These calculated values have been blurred a little, so none is exact.

In approximate r2SCAN, the transition level ε(0/1−) measured from the VBM associated with a pair made of substitutional Cl on the O site and substitutional Y on the Zr site in monoclinic O2Zr (P21/c) is 4.27 eV.
The approximate HSE06 result for the energy to transfer the dopant from the In0.5Ga0.5As interior to the interface of B in place of Ga or In at the interface of In0.5Ga0.5As on InP(001) (1.43×10¹⁴ per cm²) is -0.12 eV.
Modelling In0.25Ga0.75As on GaAs(001) with Cu incorporated interstitially at the interface (1.56×10¹⁴ per cm²) with approximate HSE06, one finds that the energy of partitioning from GaAs into In0.25Ga0.75As is about -0.31 eV.
The table lists the approximate HSE06 binding energy Eb (> 0 is attractive) for neutral defects for a pair made of substitutional B on the C site and substitutional P on the Si site in 3C-CSi (F-43m) as about 2.8 eV.
Estimated valence band lineup (arsenene measured from MoTe2) for monolayer MoTe2 stacked on monolayer arsenene (remark: this method failed a lab check: barrier for holes) (approximate r2SCAN+rVV10 with HSE06 band edges): about -0.53 eV.
[approximate HSE06] The ΔEm for migration in the (0 0 1) plane for interstitial F (F_i) diffusion in bulk 2H-S2W (1- charge state) (remark: r2SCAN's barrier changed by -0.12 eV from the smaller supercell to the larger, so it may not be converged in the cell's size) is about 1.70 eV.
Approximate r2SCAN+rVV10 with HSE06 band edges predicts the valence band lineup (SnSe measured from WSi2N4) for monolayer WSi2N4 stacked on monolayer SnSe (remark: this method failed a lab check: barrier for holes) to be 0.8 eV.
Result for ScB12 on N-terminated diamond(111) (remark: this method failed its lab check), approximate r2SCAN with HSE06 band edges level, electron Schottky barrier: about 3.0 eV.
If approximate HSE06 is used for a pair made of substitutional Ge on the In site and substitutional N on the O site in bixbyite In2O3, the resulting metastable transition level ε(2+/1+) measured down from the CBM is about 0.90 eV.
According to approximate r2SCAN, the migration barrier in all three dimensions for interstitial Al (Al_i) diffusion in diamond-cubic Ge (1+ charge state) equals about 0.77 eV.
Property: interface segregation energy E_seg with respect to bulk Ge; system: an interstitial hydrogen impurity at the film-substrate interface of GaAs on Ge(001) (1.55×10¹⁴ per cm²) (remark: another sort of site lies lower); approximate HSE06 value: about -0.14 eV.
Approximate r2SCAN puts the vacancy formation energy (VFE) for V_Ni-mediated Zn_Ni diffusion in fcc Ni at 2.0 eV.
For Ga for Si in plane 2 (site 2, with 1 Ti and 4 Si as neighbours) at a contact of amorphous Ti0.50Si0.50 on Si, sample 7, the energy change on segregation from the bulk at the approximate r2SCAN (VASP, relaxed) level of theory is -0.6 eV.
For a pair made of substitutional Si on the Ga site and substitutional Sn on the Ga site in beta-Ga2O3 (C2/m), we find the approximate r2SCAN binding energy Eb (> 0 is attractive) for Si_Ga (q = +1) + Sn_Ga (q = +1) -> (Si_Ga-Sn_Ga) (q = +2) to be -0.46 eV.
Approximate r2SCAN | the NiZr–a-SiO2 interface (remark: a learned potential made the glass) | work per unit area to separate the interface without relaxation | 1.97 J/m2
